Machine-learning estimates, not calculations

1. Fm-3m Rh(100) on P-31m CdAs2O6(10-12): ML-predicted r2SCAN+rVV10 (remark: this method failed a lab check: work of separation) work of separation 1.8 J/m²
2. Pmmn Cu3Al(100) on P63/mmc Ti(0001): ML-predicted r2SCAN+rVV10 work of separation 3.9 J/m²
3. tetragonal Pt₃Ge(101) deposited on tetragonal LaCuOS(001): ML-predicted r2SCAN+rVV10 (remark: this method failed a lab check: work of separation) work of separation 2 J/m²
4. cubic Co₂MnSi(211) deposited on tetragonal Sn(110): ML-predicted r2SCAN+rVV10 work of separation 2.5 J/m²